ML-DFT-r2SCAN predicts that the Bi impurity in Cu at T = 500 K has a grain boundary segregation free energy of -1.0 eV.

ML-DFT-HSE06 gives interstitial K in BaTiO3 in C2221 (remark: further charges may be stable) a (+/0) level relative to the valence band maximum of 3.5 eV.

ML-r²SCAN and r²SCAN+rVV10 gives rhombohedral Cd2Al2S5 in #160 a static dielectric constant ε0 of 10.

ML-r²SCAN with HSE06 band edges gives V(Fe) in orthorhombic FeSb2 in #58 (remark: further charges may be stable) a (+/0) level relative to the valence band maximum of 0.4 eV.

ML-r²SCAN+rVV10 with HSE06 band edges gives P21/c La2SiO5(100) on Fm-3m ScN(100) a VBO (La2SiO5 − ScN) of -2.9 eV.

ML-DFT-r2SCAN predicts that a (102)-oriented tetragonal Y5Zn3 surface in #123 has a surface formation energy of 1.1 J m-2.

ML-DFT-r2SCAN predicts that a neutral Ga vacancy in Ag2Ga2SeS3 in C2 (Ga-rich) has an E_form of 4.4 eV.

ML-r²SCAN with HSE06 band edges gives V(Rb) in monoclinic RbGa3P4 in #8 (remark: further charges may be stable) a (0/-) level relative to the valence band maximum of 0.1 eV.